Learned estimates of DFT results for materials that may not exist (not first-principles results)

orthorhombic BiAuO3 (Cmcm, No. 63)
functional: ML-r2SCAN shifted to the HSE06 gap
long-wavelength birefringence: 0.40